Within ML-r²SCAN+rVV10 with HSE06 band edges, a MnF2(100) [P42/mnm]/ZrCoBi(100) [F-43m] junction is found to have a barrier height for holes going from MnF2 to ZrCoBi of -2.30 eV.
Within ML-r²SCANh, orthorhombic CdSiN2 (No. 33) is found to have a low-frequency dielectric constant of 10.2.
Sr2VO4F (I41/amd) was studied in ML-r²SCAN, where its K_0 equals 79 GPa.
Within ML-r²SCAN+rVV10, the Si-terminated La2SiO5(010)–Mg(0001) interface (remark: this method failed a lab check) is found to have an interface separation energy of 0.72 J/m².
the AgNbO3/BiScO3 interface on a (001) KSbO3 substrate was studied in an ML model of a dielectric-dependent hybrid+SOC (remark: this method failed a lab check), where its barrier height for holes going from AgNbO3 to BiScO3 equals -0.01 eV.
Within ML-HSE06+SOC, the GaAsSb (50% Sb)/GaAs interface on a (110) GaP substrate (remark: this method failed a lab check) is found to have a barrier height for electrons going from GaAs0.5Sb0.5 to GaAs of 0.30 eV.
Within ML-r²SCAN+rVV10 with HSE06 band edges, the Ru(10-10)–1L GaTe interface (remark: this method failed a lab check) is found to have an electron injection barrier of 0.83 eV.
CrTe3 (2L) was studied in ML-r²SCAN+rVV10 (remark: this method failed a lab check), where its separation energy per unit area equals 0.417 J/m².
Within ML-r²SCAN, a neutral vacancy on the nitrogen sublattice (V_N) in orthorhombic K2SiN2 (No. 72) (under nitrogen-rich conditions) is found to have a formation enthalpy of 4.29 eV.
a LaOBr(001) [P4/nmm]/AgGaTe2(101) [I-42d] junction was studied in ML-r²SCAN+rVV10 with HSE06 band edges, where its barrier height for holes going from LaOBr to AgGaTe2 equals -2.60 eV.
amorphous Al2O3 with a V3Bi overlayer was studied in ML-r²SCAN (remark: a learned potential made the glass; this method failed a lab check), where its effective gate work function φ_m,eff equals 4.18 eV.
a-Sn0.68Al0.21Zn0.11O1.78 was studied in ML-r²SCAN (remark: a learned potential made the glass), where its ε_s equals 13.6.
rhombohedral Ni2Ba2Ge(0001) (No. 166) was studied in ML-r²SCAN, where its workfunction equals 2.76 eV.
Within ML-HSE06, on the structure from r²SCANh, triclinic Ga4FeSbMo6O28 (No. 2) is found to have a high-frequency dielectric constant (HSE06) of 3.44.
Within ML-HSE, K2NiCl6 (Fm-3m) is found to have a predicted band gap of 1.78 eV.
Within ML-r²SCAN, a-In0.5Ga0.39Ge0.11O1.55 (remark: a learned potential made the glass) is found to have an ε_s of 13.6.
Within ML-PBE0, monoclinic Na2ScSnP3O12 (No. 9) is found to have a low-frequency dielectric constant of 8.6.
a-As0.15Sb0.37Te0.3Se0.18 was studied in ML-r²SCAN+rVV10 (remark: a learned potential made the glass), where its density ρ equals 5.61 g cm⁻³.
Within ML-r²SCAN+rVV10, the layered boron nitride-type BN(0001)–AgMg(110) interface (remark: this method failed a lab check) is found to have an interface separation energy of 0.30 J/m².
monoclinic Y2S3(10-1) (No. 12) (from the bulk band edges) was studied in ML-HSE, where its IP equals 6.16 eV.
trigonal Bi2RbCl7 (No. 147) was studied in ML-r²SCAN+rVV10, where its hole eff. mass equals 3.00 m_e.
Within ML-r²SCAN, amorphous SiO2 with a Cd3Ti overlayer (remark: a learned potential made the glass) is found to have an unrelaxed W_sep of 0.29 J/m².
monoclinic VRuSe4 (No. 8) was studied in ML-r²SCAN+rVV10, where its K_0 equals 44.5 GPa.
monoclinic TaKO3 (No. 12) was studied in ML-HSE, where its high-frequency dielectric constant equals 3.33.